# Output of a DFT surrogate for possibly hypothetical materials (not first-principles results)

With ML-r²SCAN+rVV10 with HSE06 band edges, we obtain for Nb on Na's site in NaInSeS (I212121) (remark: further charges may be stable) a (0/-) charge transition level above the VBM of 2.63 eV.

With ML-r²SCAN+rVV10, we obtain for amorphous La51Fe28P21 oxide (remark: a learned potential made the glass) a Young's modulus (Y) of 72 GPa.

With ML-r2SCAN meta-GGA, we obtain for glassy Y54B35N5Lu6 (remark: a learned potential made the glass) an energy of formation ΔEf of -0.28 eV per atom.

Calculations on the La-Ga-Ag compound LaGa2Ag5 (P4/ncc) with ML-r2SCAN meta-GGA yield a plasma energy of 4.72 eV.

Calculations on amorphous Hf53Ti30Lu17 oxide with ML-r²SCAN+rVV10 (remark: a learned potential made the glass) yield a Young's modulus (Y) of 135 GPa.

With ML-r2SCAN meta-GGA, we obtain for the nickel cobalt iridium sulfide NiCo3Ir3S5 (R3) a ΔHf of -0.24 eV per atom.

With ML-r2SCAN meta-GGA, we obtain for TiWGe (Pnma) a shear modulus G of 94 GPa.

Calculations on the tetragonal Si3Ge (112) [diamond structure (110)]/orthorhombic ScAlN2 (010) [wurtzite (10-10)] interface, fit 2 with ML-r²SCAN+rVV10 with HSE06 band edges yield a valence band offset Ev(film) − Ev(substrate) of 2.49 eV.